Estimated by a model fitted to DFT

ML-predicted r2SCAN+rVV10 predicts that tungsten(110)/B-ended magnesium diboride (10−14) (remark: this method has passed no lab check, and failed one on pairs that react) has a work of separation of 3.55 J m⁻².

ML-predicted r2SCAN+rVV10 gives a Ti2AlC(0001) (P63/mmc)/copper indium oxide (01-12) (R-3m) junction (remark: this method failed a lab check: work of separation) a work of separation of 3.87 J m⁻².

ML-predicted r2SCAN+rVV10 predicts that a gallium(111) (Cmce)/barium zirconate (110) (Pm-3m) junction (remark: this method failed a lab check: work of separation) has a work of separation of 1.26 J m⁻².

ML-predicted r2SCAN+rVV10 gives a titanium trialuminide (001) (I4/mmm)/zinc tin phosphide (100) (I-42d) junction (remark: this method failed a lab check: work of separation) a work of separation of 2.14 J m⁻².